Estimates, from a fitted model

# ML-estimated Debye θ [K]; ML-estimated enthalpy of formation from the elements [eV/at.]; ML-estimated mean atomic volume [Å³]; ML-estimated bulk modulus K [gigapascals]
Sm₄CoGa₁₃: 322 -0.55 18.95 81
DyRe₂SiC: 330 -0.51 15.26 199
LaPt₀.₂Si₁.₈: 364 -0.8 21.6 93
TbRh₂P₂: 358 -1.2 15.53 162
Ba4Te3O10: 242 -2.3 19.13 45.3
CaPd2Sn (Fm-3m): 228 -0.8 18.87 96
YbRu₄P₁₂: 539 -0.66 15.10 173
Sr₂Fe₃As₂O₂: 287 -1.4 16.65 77
Ge0.03TePb0.97: 169 -0.35 33.0 40.9
Tb3As4Pt3: 233 -1.2 19.39 123
GdCu₂Pd₉: 276 -0.31 15.13 161
LaCuGe₃: 297 -0.54 19.61 86
LaPb₅O₈ (P2₁/c): 231 -1.6 17.59 61
Lu₂Cr₁₄C: 433 0.00 13.17 155
Ti₀.₀₅V₀.₉₅: 387 -0.04 14.00 165
Pr0.98Sb0.81Te1.11Se0.1: 221 -1.4 29.7 61
EuAu2: 156 -0.75 23.2 68
Si₂Pd: 353 -0.33 15.36 139
HfFe₆Si₆: 586 -0.47 12.16 195
Ca3S4Ge4: 325 -1.2 22.6 52
AlLaPt: 212 -1.1 21.6 98
Mn5Pd (Cmmm): 371 -0.13 14.08 100
Si(SrS₂)₂: 274 -1.8 24.4 41.3
AlSiZn (F4̄3m): 387 -0.02 17.04 81